These calculated values have been blurred a little, so none is exact

α-quartz SiO2, As_Si substitutional defect and Mg substituting for Si on neighbouring sites
functional: approximate HSE06
remark: As_Si–Mg_Si(-3) has rearranged away from the named sites; the host may rearrange around As_Si–Mg_Si(-3); As_Si–Mg_Si(-3) may not be converged
E(-1/-3) − E_VBM: 6.32 eV

rutile GeO2, substitutional N on the O site directly beside the Ga-on-Ge substitution
functional: approximate HSE06
remark: Ga_Ge–N_O(+4) may not be converged; Ga_Ge–N_O(+3) has rearranged away from the named sites
ε(+4/+3) − E_V: 0.99 eV